# Estimates from a network trained on simulations for materials that may not exist (not simulated directly)

[ML-DFT (r2SCAN)] Rb2TiHF7 [P21/m, monoclinic] (remark: without LO-TO splitting): highest-frequency Γ mode without LO–TO splitting = 2915 cm^-1